The (100) surface plane of Mg3MoN4 (P-43m) was studied in ML-r²SCAN, where its surface formation energy equals 1.93 J m-2.

The (-211) surface of Ti13Al2 (P-1) was studied in ML-GGA-PBEsol, where its electron work function equals 4.20 eV.

Within ML-HSE06, a S-site vacancy (V_S) in TiSnS3 (Pnma) (remark: further charges may be stable) is found to have a (+/0) defect level above the top of the valence band of 0.78 eV.

two-layer Mg3Ge2O5(OH)4 (bulk space group 185) was studied in ML-r²SCAN+rVV10 (remark: this method failed a lab check), where its work of separation equals 0.348 J m-2.

Within ML-r²SCAN with HSE06 band edges, a substitutional Mg impurity at the Ga site (Mg_Ga) in ordered Sc0.125Ga0.875N (Cm) (remark: further charges may be stable) is found to have a (0/-) defect level above the top of the valence band of 0.47 eV.

tungsten(110)/tin monosulfide monolayer was studied in ML-r²SCAN+rVV10 with HSE06 band edges (remark: this method failed a lab check), where its Schottky barrier Φn equals 0.90 eV.

a LaAlxSc1−xO3 (x = 0.25)/BaxSr1−xTiO3 (x = 0.5) heterostructure on a (001) SrSnO3 substrate was studied in an ML model of a dielectric-dependent hybrid + SOC (remark: this method failed a lab check), where its valence band step from Ba0.5Sr0.5TiO3 to LaAl0.25Sc0.75O3 equals -0.35 eV.

The (100) surface plane of FeNi2Ge (P4/mmm) was studied in ML-r²SCAN, where its electron work function equals 4.41 eV.

niobium diselenide/WSSe monolayer (S side down) was studied in ML-r²SCAN+rVV10 with HSE06 band edges (remark: this method failed a lab check), where its Schottky barrier Φn equals 1.48 eV.

Within ML-HSE06, BaTiIr2O6 (Cmcm) is found to have a heat of formation of -1.94 eV per atom.

Within ML-r²SCAN+rVV10 with HSE06 band edges, monolayer SnO on ZrSiTe (remark: this method failed a lab check) is found to have a Schottky barrier Φn of 2.22 eV.

Cs3Sr2PaS6 (P3) was studied in ML-r²SCAN+rVV10 (remark: without LO-TO splitting), where its ω_max(Γ) equals 303 cm⁻¹.